Crystal; Space group; Case; Functional; Remark; Result
CaTiO₃(100)–Au(111) interface; -; -; ML-r2SCAN+rVV10; this method failed a lab check; ideal work of separation (W_sep) 0.7 J/m2
Pt(111)/BiOF(001); -; -; ML-r2SCAN+rVV10; this method failed a lab check; separation work 0.7 J/m2
stack of two Cs₂Pt(OH)₆ monolayers; -; -; ML-r2SCAN+rVV10; this method failed a lab check; interfacial work of separation 0.52 J/m2
a-Al₀.₂₃Sb₀.₁₃Te₀.₆₄; -; -; ML-r2SCAN+rVV10; a learned potential made the glass; Young's modulus (Y) 23 GPa
ScAs on AlN(0001); -; -; ML-r2SCAN with HSE06 band edges; this method failed a lab check; n-type Schottky barrier height 2.6 eV
monoclinic LaMg₂GaO₅; C2/m; -; ML-HSE06 hybrid DFT; -; effective mass of holes 2.0 m₀
1L α-In₂Se₃ (tetrahedral In down) on a HfTe₂ electrode; -; -; ML-r2SCAN+rVV10 with HSE06 band edges; this method failed a lab check; n-type Schottky barrier height 0.9 eV
monoclinic LiSiBO₄; Pc; -; ML-r2SCAN meta-GGA; -; high-frequency relative permittivity 2.6
Cs2Cu(CO3)2; C2/c; Cu migration by the vacancy mechanism, charge: 3, path: the easiest; ML-HSE06 on a learned potential's paths; -; migration energy ΔEm 1.3 eV
orthorhombic BaSn₂O₃; Imma; 300 K; ML-r2SCAN meta-GGA; -; phonon thermal conductivity of the isotopically pure crystal 1.5 W/(m K)
Fm-3m Ca(100) on I4/mmm TiAl3(001); -; -; ML-r2SCAN+rVV10; this method failed a lab check; separation work 1.8 J/m2
orthorhombic Ra₅Fe₄S₁₁; Pmn2₁; -; ML-r2SCAN+rVV10 and HSE06; -; high-frequency relative permittivity 5.5
PbCl₂(100)/Ag₃PO₄(110); -; -; ML-r2SCAN+rVV10; this method failed a lab check; separation work 0.7 J/m2
tetragonal BaO (barium oxide); P4/nmm; vacancy-mediated barium self-diffusion, ion charge: 2, path: the easiest; ML-r2SCAN+rVV10 on a learned potential's paths; -; migration energy ΔEm 1.1 eV
orthorhombic Cs₂ZnOF₂; Pnma; -; ML-r2SCAN meta-GGA; -; ε_elec from r2SCAN 2.6
amorphous In74Ge26 oxide; -; -; ML-r2SCAN meta-GGA; a learned potential made the glass; static dielectric constant ε0 14